Surrogate-model predictions for real and hypothetical materials.

| crystal | symmetry | case | functional | remark | result |
|---|---|---|---|---|---|
| CsDyBi2Se5 | Pnma | - | ML-r2SCAN+rVV10 | 4f levels left out | predicted Eg^SOC 1.06 eV |
| YPtGa | P6_3/mmc | - | ML-r²SCAN | - | unscreened intraband plasma energy 5.49 eV |
| amorphous Fe60Ti29Sc11 | - | - | ML-r²SCAN | a learned potential made the glass | average nearest-neighbor bond length 2.747 Å |
| niobium(V) oxynitride (NbON) | I4_1md | at 300 K | ML-r²SCAN | - | lattice thermal diffusivity αL 4.3 mm²/s |
| BaCaGeO4 | P2_1/m | - | ML-r²SCAN | - | VB1–VB2 splitting 0.025 eV |
| Sc2Zn3Ag3 | Pm | - | ML-r²SCAN | - | R(633 nm) 58.3 % |
| Fe(110) on MoO2(010) (tugarinovite structure) | - | - | ML-r2SCAN+rVV10 | - | interfacial distance 1.33 Å |
| Cs3Co2H9 | P6_3/mmc | - | ML-HSE | - | predicted direct gap Eg^dir 3.80 eV |